Surrogate-model predictions

We ran estimated r2SCAN+rVV10 on Dy (0001) (P6₃/mmc) with a Sb (0001) (R3̄m) overlayer and found that its W_sep is 1.48 J m⁻². We ran estimated r2SCAN+rVV10 on P-3m1 Ta2C(01-11) on Pnma Nb2C(201) and found that its W_sep is 3.9 J m⁻². We ran estimated r2SCAN+rVV10 on VNi₃ (101) (I4/mmm) with a Pd (110) (Fm3̄m) overlayer and found that its W_sep is 5.79 J m⁻². We ran estimated r2SCAN+rVV10 on SnNb₂O₆ (001) (C2/c) with a Cu (111) (Fm3̄m) overlayer (remark: this method failed a lab check: work of separation) and found that its W_sep is 0.89 J m⁻². We ran estimated r2SCAN+rVV10 on InAs (111)A (F4̄3m) with a Mg (0001) (P6₃/mmc) overlayer (remark: this method failed a lab check: work of separation) and found that its W_sep is 1.13 J m⁻². We ran estimated r2SCAN+rVV10 on HfSi (001) (Pnma) with a MgAg (110) (Pm3̄m) overlayer and found that its W_sep is 2.2 J m⁻². We ran estimated r2SCAN+rVV10 on I4/mcm W5Si3(100) on Fm-3m ZrC(100) and found that its W_sep is 3.36 J m⁻². When I41md NbP(101) on P4/mmm CoPt(100) is calculated with estimated r2SCAN+rVV10, the W_sep is 3.83 J m⁻². When MoTe₂ (0001) (P6₃/mmc) with a PbO (100) (Pbcm) overlayer is calculated with estimated r2SCAN+rVV10, the W_sep is 0.28 J m⁻². We ran estimated r2SCAN+rVV10 on Fm-3m Co2MnSi(110) on Cmcm Pd3Te2(010) and found that its W_sep is 2.44 J m⁻². We ran estimated r2SCAN+rVV10 on Ni₃Sn₄ (100) (C2/m) with a Nb (110) (Im3̄m) overlayer and found that its W_sep is 3.37 J m⁻². We ran estimated r2SCAN+rVV10 on HgCdTe₂ (001) (P4̄m2) [zincblende (100)] with a Co₂MnSi (110) (Fm3̄m) overlayer (remark: this method failed a lab check: work of separation) and found that its W_sep is 1.15 J m⁻². We ran estimated r2SCAN+rVV10 on P63/mmc TaS2(0001) on Fm-3m LaTe(100) and found that its W_sep is 1.84 J m⁻². We ran estimated r2SCAN+rVV10 on CuInSe₂ (110) (I4̄2d) with a Cr₃C₂ (101) (Pnma) overlayer (remark: this method failed a lab check: work of separation) and found that its W_sep is 2.28 J m⁻². We ran estimated r2SCAN+rVV10 on ScAlN₂ (010) (Pmc2₁) [wurtzite (10-10)] with a Mo₃Si (110) (Pm3̄n) overlayer (remark: this method failed a lab check: work of separation) and found that its W_sep is 3.02 J m⁻². We ran estimated r2SCAN+rVV10 on the BaO-terminated BaSnO₃ (001) (cubic perovskite structure)–Ag (001) interface (remark: this method failed a lab check: a work of adhesion's change between two substrates) and found that its W_sep is 0.63 J m⁻². We ran estimated r2SCAN+rVV10 on PrMg₂ (111) (Fd3̄m) with a NdZn (111) (Pm3̄m) overlayer and found that its W_sep is 2.1 J m⁻². We ran estimated r2SCAN+rVV10 on AgCl (110) (Fm3̄m) with a ScPt₃ (100) (Pm3̄m) overlayer (remark: this method failed a lab check: work of separation) and found that its W_sep is 1.92 J m⁻². We ran estimated r2SCAN+rVV10 on LaGa₂ (0001) (P6/mmm) with a NiSi₂ (111) (Fm3̄m) overlayer and found that its W_sep is 2.61 J m⁻². We ran estimated r2SCAN+rVV10 on P42/m La2Pd2O5(100) on P21/m PbTi3O7(001) and found that its W_sep is 1.59 J m⁻². We ran estimated r2SCAN+rVV10 on InF₃ (0001) (R3̄c) with a TiB₂ (0001) (P6/mmm) overlayer (remark: this method failed a lab check: work of separation) and found that its W_sep is 5.13 J m⁻². We ran estimated r2SCAN+rVV10 on BiNbO₄ (010) (Pnna) with an Al (100) (Fm3̄m) overlayer (remark: this method failed a lab check: work of separation) and found that its W_sep is 0.39 J m⁻². We ran estimated r2SCAN+rVV10 on K₂Se₃ (010) (Cmc2₁) with an In (001) (I4/mmm) overlayer (remark: this method failed a lab check: work of separation) and found that its W_sep is 1.23 J m⁻². When Tl₂O (0001) (R3̄m) with a HfGeO₄ (001) (I4₁/a) overlayer is calculated with estimated r2SCAN+rVV10, the W_sep is 0.32 J m⁻².